{"formula": "HfAl₃/CdZnTe₂ (001) Schottky contact", "xc": "ML-r2SCAN meta-GGA", "interface energy [J/m²]": 0.92}
{"formula": "GeClF", "sg": "P2₁3, No. 198", "xc": "ML-r2SCAN meta-GGA", "hole mass [m_e]": 2.77}
{"formula": "Pt₈Si (301) surface", "sg": "I4/mmm, No. 139", "xc": "an ML model of the study of adsorption in HSE06+D4 (starting from r2SCAN's structures)", "adsorption energy of OH by HSE06+D4 [eV]": -0.01}
{"formula": "SrZrN₂ (11-26) surface", "sg": "R-3m, No. 166", "xc": "ML-r2SCAN meta-GGA", "adsorption energy of H by r2SCAN [eV]": -0.52}
{"formula": "stack with a mixed oxide of cesium (75%) and molybdenum (25%) between amorphous SiO₂ and amorphous HfO₂", "xc": "ML-r2SCAN meta-GGA", "remark": "a learned potential made the glass; this method failed a lab check; the HfO2 is largely crystalline", "threshold shift [V]": -1.741}
{"formula": "Cd₄Zn₄Te₄Se₃S", "sg": "R3m, No. 160", "xc": "ML-r2SCAN meta-GGA", "formation energy [eV per atom]": -0.67}
{"formula": "MgNb2O6", "sg": "P42/mnm", "case": "Nb vacancy", "xc": "ML-r2SCAN with HSE06 band edges", "remark": "further charges may be stable", "transition level above valence band (+1/0) [eV]": 0.77}
{"formula": "In0.1875Ga0.8125As0.9375P0.0625/Al0.0625Ga0.9375As0.6875Sb0.3125 on InP(110)", "xc": "ML-HSE06 + spin-orbit coupling", "remark": "this method failed a lab check", "electron barrier from the first layer into the second [eV]": 0.31}
{"formula": "Ta3AlC", "sg": "Cmcm", "case": "(010) surface", "xc": "ML-RPBE", "adsorption energy of CO by RPBE [eV]": -2.35}
{"formula": "Nb5Si3 on InP(110)", "xc": "ML-r2SCAN meta-GGA", "interface energy [J/m²]": 0.96}
{"formula": "Pca21 CoAsS(010) on Pna21 LiB3O5(210)", "xc": "ML-r2SCAN+rVV10", "remark": "this method failed a lab check", "work of separation [J/m²]": 0.46}
{"formula": "SnBe₇Cu₂Se₁₀", "sg": "P-42₁m, No. 113", "case": "temperature: 300", "xc": "ML-r2SCAN meta-GGA", "mean lattice thermal conductivity with one isotope of each element at 300 K by the Boltzmann equation in r2SCAN [W/(m K)]": 11.6}
{"formula": "C₆H₈ClN₃O₅", "sg": "P-1, No. 2", "xc": "ML-r2SCAN+rVV10", "shear modulus [GPa]": 6.9}
{"formula": "ZrRhTe₄ (100) surface", "sg": "P2₁/m, No. 11", "xc": "ML-r2SCAN+rVV10", "surface energy [J/m²]": 0.21}
{"formula": "CoAgBaF₆ (1-11) surface", "sg": "P1, No. 1", "xc": "ML-r2SCAN meta-GGA", "ionization energy [eV]": 6.46}
{"formula": "GeC₂O₃", "sg": "P1, No. 1", "xc": "ML-G0W0 with spin-orbit coupling", "estimated band gap [eV]": 4.75}
{"formula": "a-Fe₅₅B₁₉Co₂₃Mo₃", "xc": "ML-r2SCAN meta-GGA", "remark": "a learned potential made the glass; the modulus is about 15% above a fully relaxed glass's", "Young's modulus [GPa]": 176}
{"formula": "BaGe on c-BN(110)", "xc": "ML-r2SCAN meta-GGA", "interface energy [J/m²]": 3.07}
{"formula": "CuYCaSe₃", "sg": "P2₁/m, No. 11", "xc": "ML-HSE06 hybrid DFT", "estimated band gap [eV]": 1.42}
{"formula": "Sn₃CdO₆", "sg": "Cmmm, No. 65", "xc": "ML-r2SCAN meta-GGA", "bulk modulus [GPa]": 148}
{"formula": "Ag₅In₃Sc₂S₁₀", "sg": "P321, No. 150", "case": "silver-site vacancy (VAg)", "xc": "ML-r2SCAN+rVV10 with HSE06 band edges", "remark": "further charges may be stable", "transition level above valence band (0/-1) [eV]": 0.06}
{"formula": "BiV2ReO10", "sg": "I4/m", "xc": "ML-HSE06 hybrid DFT", "estimated band gap [eV]": 3.32}
{"formula": "amorphous Ti0.6Si0.4O2 on InP", "xc": "ML-r2SCAN with hybrid band edges", "remark": "a learned potential made the glass; this method failed a lab check", "electron barrier [eV]": 1.95}
{"formula": "PdCuSbS₃", "sg": "P2₁2₁2₁, No. 19", "xc": "ML-r2SCAN meta-GGA", "hole mass [m_e]": 1.18}
{"formula": "Rh₂TiHf₃", "sg": "P4/mmm, No. 123", "xc": "ML-r2SCAN meta-GGA", "formation energy [eV per atom]": -0.61}
{"formula": "Ni₃Cr₃Nb₆LiNa₂O₂₄", "sg": "P2₁, No. 4", "xc": "ML-r2SCAN+U", "shear modulus [GPa]": 82}
{"formula": "HfS₂ monolayer/Cd (0001) interface", "xc": "ML-r2SCAN+rVV10", "unrelaxed work of separation [J/m²]": 0.52}
{"formula": "MnLiSe₂ (111) surface", "sg": "Pbcn, No. 60", "xc": "an ML model of the study of adsorption in HSE06 (starting from r2SCAN's structures)", "adsorption energy of H by HSE06 [eV]": 0.00}
{"formula": "non-crystalline 70.9B₂O₃–29.1TiO₂ (mol%)", "xc": "ML-r2SCAN+rVV10", "remark": "a learned potential made the glass", "Young's modulus [GPa]": 40.0}
{"formula": "K2AgInAs2", "sg": "Cmce", "case": "Mo on As's site", "xc": "ML-r2SCAN+rVV10 with HSE06 band edges", "remark": "further charges may be stable", "transition level above valence band (0/-1) [eV]": 0.68}
{"formula": "Nb12SnGe3", "sg": "Fm-3", "case": "(111) surface", "xc": "ML-r2SCAN meta-GGA", "surface energy [J/m²]": 2.01}
{"formula": "R-3 MgPSe3(0001) on Pm-3m Ca3SbN(110)", "xc": "ML-r2SCAN+rVV10", "remark": "this method failed a lab check", "work of separation [J/m²]": 0.60}